Neural-network predictions for known or invented materials (not simulated directly).

amorphous aluminum hafnium silicon oxynitride (Al0.59Hf0.26Si0.15O0.682N0.682) by ML-r²SCAN with HSE06's shift (remark: a learned potential made the glass; this method failed a lab check) -> estimated Tauc bandgap Eg 4.07 eV
amorphous hafnium zirconium magnesium barium oxynitride (Hf0.47Zr0.23Mg0.18Ba0.12O1.258N0.295) by ML-r²SCAN with HSE06's shift (remark: a learned potential made the glass; this method failed a lab check) -> estimated Tauc bandgap Eg 3.89 eV